1. Al3CrS6 [R3]: ML-DFT-r2SCAN A^U 0.38
2. PdV5O12 [C2]: ML-r2SCAN+U A^U 1.18